Neural-network predictions for possibly hypothetical materials (not simulated directly):

A Sb antisite on the Ta site (Sb<sub>Ta</sub>) in SbO(TaO<sub>4</sub>) [P2<sub>1</sub>2<sub>1</sub>2<sub>1</sub>] was studied in ML-DD-RSH-CAM (remark: further charges may be stable), where its (+/0) CTL below the CBM equals 3.86 eV.
Rb<sub>2</sub>TlErF<sub>6</sub> [R-3] was studied in ML-r2SCAN shifted to the HSE06 gap, where its direct-transition absorption onset at α = 10 × 10⁴ cm⁻¹ equals 6.19 eV.
Within ML-r2SCAN meta-GGA, RuAl<sub>6</sub>Ge<sub>2</sub> [P-62m] is found to have a cell volume per atom of 16.5 A^3/atom.
Within ML-r2SCAN+rVV10, Sc<sub>4</sub>Pt [Cmce] is found to have a density of states at the Fermi energy including spin-orbit interaction of 0.87 per eV per atom.
TaHf<sub>4</sub>InW<sub>2</sub> [P-6m2] was studied in ML-r2SCAN meta-GGA, where its maximum Drude plasma frequency equals 4.47 eV.
Within ML-r2SCAN meta-GGA, Ta<sub>3</sub>SiC<sub>2</sub> [P6<sub>3</sub>/mmc] is found to have a density of states at the Fermi level of 0.405 per eV per atom.
Ca<sub>2</sub>Au<sub>4</sub>Sn<sub>3</sub>As [P-4m2] was studied in ML-r2SCAN meta-GGA, where its density of states at the Fermi energy including spin-orbit interaction equals 0.367 per eV per atom.
tin tetrafluoride (SnF<sub>4</sub>) [P2<sub>1</sub>/c] (T = 300 K) was studied in ML-r2SCAN meta-GGA, where its C<sub>V</sub> per unit volume equals 2.68 MJ/(m³ K).
TiZrFeGe<sub>2</sub> [C2/m] was studied in ML-r2SCAN meta-GGA, where its maximum ρλ over the transport axes equals 43.8 ×10⁻¹⁶ Ω m².
MnInCsSe<sub>2</sub>S<sub>2</sub> [P1] was studied in ML-r2SCAN shifted to the HSE06 gap, where its 589 nm refractive index equals 2.44.
Within ML-r2SCAN meta-GGA, Y2TaIr4Sn3 [P-4m2] is found to have a maximum ρλ over the transport axes of 64 ×10⁻¹⁶ Ω m².
Cs<sub>2</sub>PbCdF<sub>6</sub> [P1] was studied in ML-r2SCAN meta-GGA, where its E<sub>form</sub> (SOC) equals -2.64 eV atom⁻¹.